Approximate values from a learned model for possibly hypothetical materials (not calculations)

[ML-r2SCAN] barium metaniobate (BaNb2O6) (space group No. 8): hole effective mass = 2.7 m₀